Machine-learning estimates for known or invented materials (not calculations).

## triclinic Rb₂ZnP₂Se₆ [P1̄], (110) surface plane, from the bulk band edges
ML-DFT (r2SCAN) results
ionisation energy: 5.1 eV